ML estimates for known or invented materials:

[ML-r²SCAN+rVV10] amorphous P7S38Se55 (remark: a learned potential made the glass): Young's modulus = 11 GPa
[ML-DFT-r2SCAN] monoclinic ordered K1.5Na0.5MoO4 (C2/c) (remark: without LO-TO splitting): highest zone-center phonon = 924 cm⁻¹
[ML-DFT-HSE06] tetragonal ordered PbZr0.2Ti0.8O3 (P4): estimated band gap = 3.3 eV
[ML-DFT-r2SCAN] trigonal Mg2ZnO3(10-12) surface (P-3m1), from the bulk band edges: ionization energy = 5.3 eV
[ML-r²SCAN+rVV10] MgInGaSe4 (I-4): bulk modulus = 37 GPa
[ML-DFT-r2SCAN] monoclinic Ba2(SnSb2)Cl2 (C2/c), for T = 300 K: isotopically pure lattice thermal conductivity = 1.2 W/(m K)
[ML-DFT-r2SCAN] tetragonal LiNi4Cu7(100) surface (P4mm): surface energy = 1.8 J/m²
[ML-DFT-r2SCAN] rhombohedral Ca(PF6)Cl (R3m): electron effective mass = 0.7 electron masses